Rough figures, taken from calculations and perturbed at random

Crystal & Space group & System & Theory & Remark & -5/-7 charge-state transition energy above the VBM [eV] \\
\hline
HfO2 & Pca21 & 1NN complex of substitutional C on the O site with the Ta-on-Hf substitution & approximate HSE06 & some electrons of C_O–Ta_Hf(-5) may be the host's own; C_O–Ta_Hf(-5) may not be converged; some electrons of C_O–Ta_Hf(-7) may be the host's own; C_O–Ta_Hf(-7) may not be converged & 5.96 \\